A fitted model's guesses for possibly hypothetical materials (not calculations)

When the orthorhombic La3Co4Al4(101) surface (Immm, orthorhombic) is calculated with ML-DFT-r2SCAN, the workfunction is 2.7 eV.
When Li2Mg3SnS6 (C2/m) is calculated with ML-DFT-r2SCAN, the bulk modulus K is 61 GPa.